compound  space group  method  remark  predicted E_g (direct) [eV]
IrNaSe  Pca21, #29  ML-GW (G₀W₀@r2SCAN)  -  1.21
RbSiF5  C2/c, #15  ML-r2SCAN meta-GGA  -  8.09
Al2SeSCl2  Cm  ML-r2SCAN+rVV10  -  3.76
Ba12H16INO2S  P21, #4  ML-r2SCAN+rVV10  -  2.69
KInF6  Amm2  ML-HSE06 hybrid DFT  -  5.29
NiCoZnMo4B7N7SeO7Br3Cl3  P3, #143  ML-HSE06 hybrid DFT  -  1.89
CaTm2PdO6  P21/c, #14  ML-HSE06 hybrid DFT  4f levels left out  3.64
Na2GdAlO4  I-42m, #121  ML-HSE06 hybrid DFT  -  5.41
Se7F18  P-1, #2  ML-r2SCAN+U  -  2.58
CdZn2GeAs2S2  I-4m2, #119  ML-HSE06+D3  -  1.45
C2S2Cl2  Pbca  ML-r2SCAN+rVV10  -  2.47
Ac3LaAt4Se4  R-3m  ML-HSE06 hybrid DFT  -  3.19
Mg2UCl2F17  P-1, #2  ML-r2SCAN meta-GGA  -  2.52
NaRa4Be2Mn2B6O18Cl3  P42nm, #102  ML-GGA-PBEsol  -  0.90
Sr2CaO3  P-43m  ML-r2SCAN meta-GGA  -  3.37
Mg2CrGaI6  P21/m  ML-HSE06 hybrid DFT  -  1.92
SmScO3  Pnma  ML-HSE06 hybrid DFT  4f levels left out  6.27
K3Na9Hf4Sc12S32  P-1, #2  ML-HSE06 hybrid DFT  -  2.86
RbAg2AsO4  R3, #146  ML-HSE06 hybrid DFT  -  2.53
NaSrHgAlS4  Pc, #7  ML-r2SCAN meta-GGA  -  2.50
C11H15N5O6  P21, #4  ML-r2SCAN+rVV10  -  2.68
TiAl2B2WO11  Pc, #7  ML-HSE06 hybrid DFT  -  4.08
Mg11P4Se5  R-3m, #166  ML-HSE06 hybrid DFT  -  2.37
YNpO4(OH)2  P-1, #2  ML-HSE06 hybrid DFT  -  3.03